Properties predicted by machine learning for real and hypothetical materials.

With ML-r2SCAN, we obtain for Mg4TaNb3P8 (space group R-3m) an ε2^inter(2 eV) of 8.9.

Calculations on ZrFeRh4Al2 (space group P4/mmm) with ML-r2SCAN yield an ε2^inter(2 eV) of 21.7.

Calculations on Na2ZrSbPd2 (space group Immm) with ML-r2SCAN yield an ε2^inter(2 eV) of 14.2.

Calculations on Mo5Pt4 (space group I4/mmm) with ML-r2SCAN yield an ε2^inter(2 eV) of 35.1.

With ML-r2SCAN, we obtain for Tl2Mn15Y4La3Sb6 (space group P1) an ε2^inter(2 eV) of 16.0.

With ML-r2SCAN, we obtain for Al2PdV (space group C2/m) an ε2^inter(2 eV) of 22.4.

With ML-r2SCAN, we obtain for Sc4SiC2Pt (space group P-6m2) an ε2^inter(2 eV) of 21.5.

Calculations on TiCuSc2 (space group R3m) with ML-r2SCAN yield an ε2^inter(2 eV) of 17.5.

Calculations on Re2W4VTi (space group C2) with ML-r2SCAN yield an ε2^inter(2 eV) of 28.3.

With ML-r2SCAN, we obtain for Mg4Au3Zn2 (space group C2/m) an ε2^inter(2 eV) of 16.7.

With ML-r2SCAN, we obtain for Li12Mg3SiTc2 (space group P3) an ε2^inter(2 eV) of 13.0.

With ML-r2SCAN, we obtain for Mg6RhAg (space group P4/mmm) an ε2^inter(2 eV) of 16.4.

With ML-r2SCAN, we obtain for CaY5Pd6 (space group Cmmm) an ε2^inter(2 eV) of 8.1.

With ML-r2SCAN, we obtain for Pt6Cu12Al3NbSc2 (space group P4mm) an ε2^inter(2 eV) of 21.6.

With ML-r2SCAN, we obtain for BiMg3B (space group P4mm) an ε2^inter(2 eV) of 22.3.

Calculations on PdInCuCa (space group Cmc2_1) with ML-r2SCAN yield an ε2^inter(2 eV) of 8.4.

Calculations on Au4In3Ge (space group Pmm2) with ML-r2SCAN yield an ε2^inter(2 eV) of 21.2.

With ML-r2SCAN, we obtain for Ru2PdHf3 (space group P4/mmm) an ε2^inter(2 eV) of 15.5.

Calculations on Hf9Y3TeS17 (space group C222) with ML-r2SCAN+rVV10 yield an ε2^inter(2 eV) of 2.14.

With ML-r2SCAN, we obtain for AlCo3GeAsAu5 (space group I4mm) an ε2^inter(2 eV) of 23.7.

With ML-r2SCAN, we obtain for Ga9Ni2La3 (space group Immm) an ε2^inter(2 eV) of 25.6.

Calculations on Au4Ag4Pd3 (space group Immm) with ML-r2SCAN yield an ε2^inter(2 eV) of 12.0.

With ML-r2SCAN, we obtain for Hf4ZrSi3B4 (space group C222) an ε2^inter(2 eV) of 17.0.

Calculations on SnAlPd4La2 (space group P-3m1) with ML-r2SCAN yield an ε2^inter(2 eV) of 6.7.

With ML-r2SCAN, we obtain for NbY2Si3 (space group Fmmm) an ε2^inter(2 eV) of 18.3.

With ML-r2SCAN, we obtain for Pt6Ge2B (space group Fm-3m) an ε2^inter(2 eV) of 34.9.

With ML-r2SCAN, we obtain for TiCoMo4 (space group C2/m) an ε2^inter(2 eV) of 34.5.

With ML-r2SCAN, we obtain for Tl5Al6Tc (space group Cmmm) an ε2^inter(2 eV) of 35.1.

Calculations on Pd2Sr2Te (space group Immm) with ML-r2SCAN yield an ε2^inter(2 eV) of 11.4.

With ML-r2SCAN, we obtain for Zn7Au4In3 (space group C2/m) an ε2^inter(2 eV) of 21.4.

With ML-r2SCAN, we obtain for Ga2Pd9Ca (space group Pma2) an ε2^inter(2 eV) of 20.1.

With ML-r2SCAN+rVV10, we obtain for Ba2GeAsP (space group P2_1/m) an ε2^inter(2 eV) of 5.99.